Approximate values from a learned model

| Crystal | Space group | System | Functional | Remark | Result |
|---|---|---|---|---|---|
| IrGe | Pnma | - | ML-r²SCAN | - | mean linear thermal expansion at 300 K 8.8 ppm/K |
| elemental antimony (Sb) | R$\bar{3}$m | isolated Ti impurity | ML-r2SCAN+rVV10 | - | heat of solution from its element 0.70 eV |
| (100) Ac$_{2}$HfO$_{5}$ surface | Cmc2$_{1}$ | from the bulk band edges | ML-HSE | - | ionization potential 5.49 eV |
| TiPt$_{3}$ deposited on In$_{2}$AsP(110) | - | - | ML-r2SCAN with HSE06 band edges | this method failed a lab check | electron barrier -0.06 eV |